orthorhombic CeBi7Te2W8O14 (space group Pmmn) by ML-r²SCAN+U → ω_p 2.55 eV
tetragonal Ta4GaGe (space group P4/mcc) by ML-DFT-r2SCAN → bulk resistivity at room temperature 44.8 micro-ohm cm
tetragonal ZnFe4Al8(1 1 4) slab (space group I4/mmm) by ML-RPBE → adsorption energy of atomic hydrogen at the GGA-RPBE level -0.38 eV
tetragonal TiAl4Si2Ge2 (space group I4/m) by ML-DFT-r2SCAN → predicted band gap 0.00 eV
tetragonal TiAl(101) contact to orthorhombic CaPtO3(110) by ML-r²SCAN+rVV10 with HSE06 band edges (remark: this method failed a lab check) → n-type barrier height 1.96 eV
amorphous SiO2/HfO2 with a mixed-oxide dipole layer (75% Sc, 25% Li) by ML-DFT-r2SCAN (remark: a learned potential made the glass; this method failed a lab check; the HfO2 is largely crystalline) → gate threshold voltage shift -0.406 V
F-43m CuCl(100) on Cmcm YBO3(100) by ML-r²SCAN+rVV10 with HSE06 band edges → valence band offset of CuCl with respect to YBO3 2.84 eV
two-layer Ca3Cu2O4Br2 by ML-r²SCAN+rVV10 (remark: this method failed a lab check) → work of separation W_sep 0.301 J m-2
monoclinic Y2Mg3Ir2 (space group C2/m) by ML-DFT-r2SCAN → bulk modulus B_0 79 GPa
monoclinic BaSr2As2S6 (space group Cc) by ML-DFT-r2SCAN → optical dielectric constant calculated with r2SCAN 5.15
hexagonal ZrB2(10-11) contact to rhombohedral RbIO3(11-20) by ML-r²SCAN+rVV10 with HSE06 band edges (remark: this method failed a lab check) → n-type barrier height 1.43 eV
tetragonal Cu2BeSnSe4 (space group I-4), Fe at an interstitial site (Fe_i) by an ML model of the study of a defect (r²SCAN, against HSE06's band edges) (remark: further charges may be stable) → mid-gap defect formation energy in the most favourable chemical-potential limit 2.12 eV
P4/nmm CaHBr(001) on I-42d CuInS2(110), fit 2 by ML-r²SCAN+rVV10 (remark: this method failed a lab check) → W_sep 0.22 J m-2
rhombohedral CaZr2Si4Pd4Au2 (space group R-3m) by ML-DFT-r2SCAN → plasma energy ħω_p (r2SCAN) 3.34 eV
TiTe2–1L-GeSe interface by ML-r²SCAN+rVV10 with HSE06 band edges (remark: this method failed a lab check) → n-type barrier height 1.62 eV
Si(111)/RuB2 interface by ML-DFT-r2SCAN → interfacial energy σ 1.03 J m-2
Zn(0001)/CaCO3(10−14) by ML-r²SCAN+rVV10 (remark: this method failed a lab check) → W_sep 0.44 J m-2
InGaAs (56.25% In)/InGaAs (62.5% In) heterojunction, strained to InP (001) by ML-HSE06+SOC (remark: this method failed a lab check) → valence band offset of In0.5625Ga0.4375As with respect to In0.625Ga0.375As -0.02 eV
rhombohedral Mg3P2 (space group R3m) by ML-DFT-r2SCAN → formation energy per atom -0.77 eV atom⁻¹
MgSeO3 (space group P-1), (112) surface by ML-DFT-r2SCAN → surface energy 0.44 J m-2
tetragonal Gd2TeO6 (space group P4_2/mnm), 300 K by ML-DFT-r2SCAN → lattice contribution to thermal conductivity in the isotopically pure limit 8.2 W m⁻¹ K⁻¹
orthorhombic Nd3CuGe2 (space group Pnma) by ML-DFT-r2SCAN → ω_p 1.49 eV
triclinic Sr2Zn(HSeO3)2(SeO3)2 (space group P-1) by ML-DFT-HSE06 → predicted band gap 5.64 eV
tetragonal YScInAl (space group P4mm), Al diffusion via vacancies, path: the easiest by ML-r²SCAN on a learned potential's paths → migration energy 1.22 eV
C26H32F2S2 (space group P-1) by ML-r²SCAN+rVV10 → formation energy per atom -0.12 eV atom⁻¹
P63/mmc Ti2InN(0001) on Cmc21 Y3GaO6(110) by ML-r²SCAN+rVV10 with HSE06 band edges (remark: this method failed a lab check) → n-type barrier height 1.18 eV
Mg5Zn (space group P4/mmm), (001) surface by ML-RPBE → adsorption energy of atomic chlorine at the GGA-RPBE level -1.63 eV
amorphous Mg66Sb34 oxynitride with 18% N by an ML model of a learned potential → density ρ 4.03 g/cm³
crystalline Nb3HfC4 on amorphous ZrO2 by ML-DFT-r2SCAN (remark: a learned potential made the glass) → W_sep (unrelaxed) 1.91 J m-2
tetragonal Ba15Bi7Sb2P (space group P4/m) by ML-r²SCAN+rVV10 → predicted band gap 0.55 eV
LiSrLaO3 (space group Pnma), La and Li on each other's sites, charge: 0 by ML-DFT-r2SCAN → formation energy of a close antisite pair 2.63 eV
monoclinic Ca2PaP3 (space group C2/m) by ML-r²SCAN+rVV10 → effective mass (holes) 1.75 m_e